1. Sr3WO6 (P21/c): ML-r2SCAN meta-GGA static dielectric constant κ 22.1
2. triclinic Hg6NaB3N6F6 (P-1): ML-r2SCAN meta-GGA static dielectric constant κ 9.8
3. triclinic Sn4Zn2MgBaSb8 (P-1): ML-r2SCAN meta-GGA static dielectric constant κ 25.2
4. monoclinic TaAlSrO5 (P21/c): ML-r2SCAN meta-GGA static dielectric constant κ 17.9
5. triclinic C6H5NO7PbS (P-1): ML-r2SCAN meta-GGA static dielectric constant κ 8.0
6. trigonal Ag2BaSiSe4 (P3121): ML-r²SCAN+rVV10 static dielectric constant κ 11.1
7. K2Cd3Te4 (P-43m): ML-r²SCAN+rVV10 static dielectric constant κ 10.6
8. orthorhombic Sc2Ba3O5S (Pmmm): ML-r²SCAN+U and HSE06 static dielectric constant κ 22.8
9. monoclinic SnLaSbO6 (C2/c): ML-r²SCANh static dielectric constant κ 12.6
10. orthorhombic barium bromate (Fdd2): ML-r²SCANh static dielectric constant κ 7.1
11. monoclinic magnesium dichromate (P21): ML-r2SCAN meta-GGA static dielectric constant κ 5.51
12. monoclinic BaSiSe3 (C2/c): ML-r²SCAN and r²SCAN+rVV10 static dielectric constant κ 9.9
13. triclinic V5Li9Si2O16 (P-1): ML-r²SCAN+U and HSE06 static dielectric constant κ 13.1
14. Rb2MgTe2 (Cmc21): ML-r²SCAN+rVV10 static dielectric constant κ 7.4
15. monoclinic Ag3In3Hf3Se8S4 (C2/c): ML-r²SCAN and r²SCAN+rVV10 static dielectric constant κ 16.6
16. cubic NbAu3Se4 (P-43m): ML-r²SCAN and r²SCAN+rVV10 static dielectric constant κ 8.5
17. monoclinic Sc3YO6 (P21/m): ML-r2SCAN meta-GGA static dielectric constant κ 20.1
18. orthorhombic Ta2LaNaO7 (Ima2): ML-PBEsol+U static dielectric constant κ 63.3
19. tetragonal CuNaSe (P4/nmm): ML-HSEsol static dielectric constant κ 13.1
20. orthorhombic ordered KIn4.5Ga0.5Se12 (Fdd2): ML-r²SCAN and r²SCAN+rVV10 static dielectric constant κ 12.3
21. orthorhombic cadmium silicon phosphide (Pna21): ML-r2SCAN meta-GGA static dielectric constant κ 11.8
22. rhombohedral H7TaS6 (R3): ML-r²SCANh static dielectric constant κ 6.10
23. Ba5Ta4O15 (P-3m1): ML-HSE06 hybrid DFT static dielectric constant κ 42.4
24. tetragonal HfGeN2 (I-42d): ML-r2SCAN meta-GGA static dielectric constant κ 19.0